Estimates, from a fitted model

Columns: ML-estimated mean atomic volume [Å³]; ML-estimated polycrystalline bulk modulus [GPa]; ML-estimated linear coefficient of thermal expansion [10⁻⁶/K]
AsH6N2F5 | 9.66, 16, 30.2
Cu0.25Ni0.75H4C3N2Cl3 | 13.97, 15, 21.6
GaGe | 21.0, 59, 13.3
Ba7La6Zn2Te12S6 | 32.8, 40, 14.4
Ba2SrCoAl2F14 (C2/c) | 13.43, 57, 16.0
RbH2B3BrO3 | 15.04, 18, 26.2
SmSiIr | 19.25, 140, 8.1
Rb2CaV4O12 | 17.20, 45, 10.7